Task: estimate the ML-r2SCAN result for Va_O⁰ in Y₇Mn₈VTe₈O₄₈ (P-1, #2) (O-rich limit).
Answer: energy of formation 2.26 eV